Rough figures, taken from calculations and perturbed at random.

According to approximate HSE, the transition level below conduction band (+1/-1) for Si on Al's site next to Y on Al's site in alpha-Al2O3 (R-3c) equals 1.17 eV.
If you need the binding energy (positive if they attract) (Ca_Hf(0) + Ti_Hf(0) → Ca_Hf–Ti_Hf(0)) for the Ti-Ca pair (Ti_Hf–Ca_Hf) in monoclinic HfO2 (remark: the host may rearrange around Ca_Hf–Ti_Hf(0); the host may rearrange around Ca_Hf(0)), approximate HSE gives 0.17 eV.
In the approximate r²SCAN (Ansatz, unrelaxed) description of a-Ti0.50Si0.50/Si (contact sample 27, dopant: B_Si, plane 3, site 1, NN: 4 Si), the segregation energy from the bulk is -0.90 eV.
For Pd migration by the interstitial mechanism in YF3 (Pnma, orthorhombic, charge +2, unpaired electrons: 2) (remark: If the spin changes on the way, to 0 unpaired electrons, the barrier in HSE06 could be as low as 1.63 eV), the approximate r²SCAN upper bound on the migration barrier (in all three dimensions) is about 2.1 eV.
